Estimates from a network trained on simulations for possibly hypothetical materials (not simulated directly).

Calculations on crystalline Hf3PbN4 on amorphous Al2O3 with ML-DFT-r2SCAN (remark: a learned potential made the glass; this method failed a lab check) yield an effective work function (EWF) of 4.60 eV. With ML-DFT-HSE06, we obtain for the Y self-interstitial (Y_i) in yttrium molybdate (Y2Mo3O12) [Pbcn] (remark: further charges may be stable) an ε(0/-) − Ev of 5.39 eV. Calculations on monolayer Bi2Se3 on WSi2(110) with ML-r²SCAN+rVV10 yield an unrelaxed work of separation W_sep of 1.46 J/m². Calculations on Ba2Na2LiMgBi3 [P2] with ML-r²SCAN+rVV10 yield an estimated VBM–CBM gap of 0.89 eV. With ML-DFT-r2SCAN, we obtain for Nb5Al2GaNi [I4/mmm] a shear modulus of 82 GPa. With ML-DFT-r2SCAN, we obtain for NbVGa2 [P4/mmm] a heat of formation of -0.31 eV/atom. Calculations on a neutral Ho vacancy defect (Vac_Ho) in HoTiGe [P4/nmm] (in the holmium-rich limit) with ML-DFT-r2SCAN yield an E_form of 3.43 eV. With ML-HSE06 + SOC, we obtain for In0.0625Al0.875Ga0.0625As/In0.375Al0.625As0.1875P0.8125 on GaAs(001) (remark: this method failed a lab check) an Ev(In0.0625Al0.875Ga0.0625As) - Ev(In0.375Al0.625As0.1875P0.8125) of 0.25 eV. Calculations on Ca2MnIn2SnAu2 [Amm2] with ML-DFT-r2SCAN yield a plasma energy ħω_p of 3.39 eV. With ML-DFT-r2SCAN, we obtain for CsNiTlO3 [Cmcm] an electron effective mass of 0.49 m_e. Calculations on Ho3Cu6Sn5 [Immm] with ML-DFT-r2SCAN (remark: 4f levels left out) yield an estimated VBM–CBM gap of 0.00 eV. Calculations on Ag (111) (Fm-3m) on a CaMg2Sb2 (0001) (P-3m1) substrate with ML-r²SCAN+rVV10 (remark: this method failed a lab check) yield an ideal work of separation (W_sep) of 1.15 J/m².